Properties predicted by machine learning for materials that may not exist (not calculations).

ML-r²SCAN run on K3Tl(SeO4)2 in P-3m1 finished: electron band mass = 0.68 m₀
ML-r²SCAN+U run on tetragonal MnZrTiO6 in P4_2nm, No. 102 finished: electron band mass = 1.56 m₀
ML-r²SCAN+rVV10 run on monoclinic NaBrCl4 in C2/c, No. 15 finished: electron band mass = 2.43 m₀
ML-r²SCAN+rVV10 run on trigonal Li6LaAs3 in P31m, No. 157 finished: electron band mass = 0.52 m₀
ML-r²SCAN+rVV10 run on trigonal KLiNpBr6 in P-31c, No. 163 finished: electron band mass = 38 m₀
ML-r²SCAN+U run on tetragonal Zn2RhTaO6 in I4/m, No. 87 finished: electron band mass = 0.69 m₀
ML-r²SCAN+rVV10 run on monoclinic Ba2ScPaS6 in P2_1/c, No. 14 finished: electron band mass = 11.4 m₀
ML-r²SCAN+rVV10 run on TlCu2TaS4 in Ama2 finished: electron band mass = 1.37 m₀
ML-r²SCAN+rVV10 run on trigonal H24C25N4O6 in P3m1, No. 156 finished: electron band mass = 8.9 m₀
ML-r²SCAN run on rhombohedral YIn2CrS6 in R3, No. 146 finished: electron band mass = 2.05 m₀
ML-r²SCAN+rVV10 run on NaLiTe in P4/nmm finished: electron band mass = 0.252 m₀
ML-r²SCAN+U run on rhombohedral Ni2FePaO6 in R3, No. 146 finished: electron band mass = 19.7 m₀
ML-r²SCAN run on hexagonal Cs2AgGaF6 in P6_3mc, No. 186 finished: electron band mass = 0.53 m₀
ML-r²SCAN+U run on orthorhombic CuMgF4 in Cmmm, No. 65 finished: electron band mass = 8.5 m₀
ML-r²SCAN+U run on monoclinic MgSc2V2O8 in C2, No. 5 finished: electron band mass = 7.0 m₀
ML-r²SCAN run on ScOCl in P21/c finished: electron band mass = 4.1 m₀
ML-r²SCAN run on Rb9Mn2Ag3O19 in P3 finished: electron band mass = 8.8 m₀
ML-r²SCAN+rVV10 run on triclinic Mo3Te2S7Cl10 in P-1, No. 2 finished: electron band mass = 7.6 m₀
ML-r²SCAN run on Na2HgO2 in I4/mmm finished: electron band mass = 0.82 m₀
ML-r²SCAN+U run on cubic Mg2BeSO6 in Fm-3m, No. 225 finished: electron band mass = 0.47 m₀
ML-r²SCAN+rVV10 run on rhombohedral NaAg2Br3 in R-3, No. 148 finished: electron band mass = 0.30 m₀
ML-r²SCAN run on triclinic Cu3NiF8 in P1, No. 1 finished: electron band mass = 12.8 m₀
ML-r²SCAN+U run on monoclinic Y2CoSnO6 in P2_1/c, No. 14 finished: electron band mass = 3.0 m₀
ML-r²SCAN run on SrCa(O2)(OH)2 in C2/m finished: electron band mass = 0.76 m₀